Values estimated by a neural network for known or invented materials (not first-principles results):

| Formula | Space group | Theory | States at the Fermi level [per eV per atom] |
|---|---|---|---|
| SmRu2Si2 | Pnma | ML-r2SCAN meta-GGA | 0.49 |
| zirconium manganese cobalt germanide ZrMn2Co2Ge | F-43m, cubic | ML-r2SCAN meta-GGA | 0.48 |